compound & space group & method & remark & r2SCAN+SOC band gap [eV] \\
\hline
CsKOsO4 & I-4 & ML-r2SCAN with spin–orbit coupling & - & 1.54 \\
C$_{18}$H$_{36}$Cl$_{4}$Sr$_{8}$O$_{6}$Pt & P-1 & ML-r2SCAN with spin–orbit coupling & - & 3.46 \\
Li3PdAl3S8 & R-3m & ML-r2SCAN with spin–orbit coupling & - & 1.03 \\
NbLaO$_{4}$ & P2$_{1}$/c & ML-r2SCAN with spin–orbit coupling & - & 3.67 \\
Ti$_{5}$K$_{8}$O$_{14}$ & P-1 & ML-r2SCAN with spin–orbit coupling & - & 4.29 \\
Al$_{2}$SeS$_{4}$ & Cccm & ML-r2SCAN with spin–orbit coupling & - & 2.21 \\
AlTi$_{2}$HfTb$_{2}$NaO$_{11}$ & P-1 & ML-r2SCAN with spin–orbit coupling & 4f levels left out & 3.42 \\
CsHC4S4Cl6 & C2/c & ML-r2SCAN with spin–orbit coupling & - & 2.65 \\